Approximate values from a learned model for materials that may not exist (not calculations).

Crystal & Symmetry & Method & Result \\
\hline
aluminum nitride (11$\bar{2}$0) on top of cesium hexachloroplatinate (100) & - & ML-r2SCAN+rVV10 with HSE06 band edges & valence offset (film less substrate) 0.84 eV \\
ScZr3 & Imm2 & ML-r2SCAN & bulk modulus 84 GPa \\